Estimates, from a fitted model

compound | ML-estimated volume per atom V₀ [Å³]
CuZnGe2O6: 11.08
DyAs3C3NClO13: 16.37
CoRbAs2O7: 14.64
cubic AuIr2Ti (Fm-3m): 14.80
H7RuC8ClO2: 11.76
Ru4Co2O7: 10.73
CuCo2S3.85Se0.15: 15.23
Ni3Er5Al3Sb4: 20.4
Y2Ge0.05Pt0.95: 25.1
trigonal Hg2H3Br (P-3m1): 18.82
FeSr2SeO6: 12.23
TiSm2CO7: 12.14
Cu3IF5: 14.46
Ba3GaP3O12: 15.00
Pt3O3N2: 12.37
H7IrC7Cl5: 14.38
monoclinic PdC3N2Cl4O12 (P21/c): 16.43
Hg2Sr5As5F: 26.0
Se2Pd3C: 16.60
ZrK2Si4O11: 14.28
Sr2B5O9Br: 12.32
hexagonal IrIn2Ga2Ba5ClO13 (P63/mmc): 15.60
Na2SrP0.1V1.9CoO8: 12.86
Rb2AgF4: 19.26